Formula; Space group; Case; Method; IP [eV]
Ga2SnTe; I-42d; (110) surface; ML-r²SCAN+rVV10; 4.6